Learned estimates of DFT results.

[ML-r²SCAN] FrTeNF₁₀ [C2, monoclinic]: Debye temperature = 132 K
[ML-r²SCAN] AgCoCdZr [P2₁/m, monoclinic]: Debye temperature = 266 K
[ML-r²SCAN] AgLa₂Si [Amm2, orthorhombic]: Debye temperature = 216 K
[ML-r²SCAN] InScLa [Pnma, orthorhombic]: Debye temperature = 230 K
[ML-r²SCAN] Ga₃Fe₄Si₂ [C2/m, monoclinic]: Debye temperature = 470 K
[ML-r²SCAN] Pt₇In₃Ge₄ [C2/m, monoclinic]: Debye temperature = 230 K
[ML-r²SCAN] Au₄Fe₈VTi₃ [Cc, monoclinic]: Debye temperature = 314 K
[ML-r²SCAN] BaRh2Sn3 [Cmcm]: Debye temperature = 245 K
[ML-r²SCAN] AsRhAl [Pnma, orthorhombic]: Debye temperature = 347 K
[ML-r²SCAN] W₂ZrO₆ [P4₂/mnm, tetragonal]: Debye temperature = 464 K
[ML-r²SCAN] Al₈NiTi₂ [P4/mmm, tetragonal]: Debye temperature = 608 K
[ML-r²SCAN] Rh₃PtCa₂ [P6₃/mmc, hexagonal]: Debye temperature = 324 K
[ML-r²SCAN] Li3AuIn2 [Fd-3m]: Debye temperature = 226 K
[ML-r²SCAN] WIr2Pd8 [Immm]: Debye temperature = 336 K
[ML-r²SCAN] Ir₃Te₂ [C2/c, monoclinic]: Debye temperature = 268 K
[ML-r²SCAN] Na4CrSn3F13 [P1]: Debye temperature = 248 K
[ML-r²SCAN] Ba₃As₄P₆ [P2₁/m, monoclinic]: Debye temperature = 249 K
[ML-r²SCAN] ErSc2MoC3 [C2/m]: Debye temperature = 493 K
[ML-r²SCAN] Ni₆CaGe₄ [P1, triclinic]: Debye temperature = 369 K
[ML-r2SCAN+rVV10] In₃Sc₃SiSe₈ [R3̄m, rhombohedral]: Debye temperature = 265 K
[ML-r²SCAN] ZnPdBaGe₂ [P6̄2m, hexagonal]: Debye temperature = 257 K
[ML-r²SCAN] Sn₂AgPdLa [I4̄m2, tetragonal]: Debye temperature = 224 K
[ML-r2SCAN+rVV10] Bi₃AuCu [I4/m, tetragonal]: Debye temperature = 130 K
[ML-r²SCAN] Sn₂Ga₂Sr [I4/mmm, tetragonal]: Debye temperature = 154 K